Surrogate-model predictions

Within ML-predicted r2SCAN+rVV10, SrTe(100) (Fm-3m) covered by HfW2(100) (Fd-3m) (remark: this method failed a lab check: work of separation) is found to have a separation work of 1.37 J m⁻².
Within ML-predicted r2SCAN+rVV10, ZrRh3(100) (Pm-3m) covered by ScPt(111) (Pm-3m) is found to have a separation work of 3.95 J m⁻².
LaPt2(100) (Fd-3m) covered by Li(110) (Im-3m) was studied in ML-predicted r2SCAN+rVV10, where its separation work equals 2.08 J m⁻².
Within ML-predicted r2SCAN+rVV10, Pm-3m Ni3Si(111) on R-3m KPrO2(10-14) (remark: this method failed a lab check: work of separation) is found to have a separation work of 0.99 J m⁻².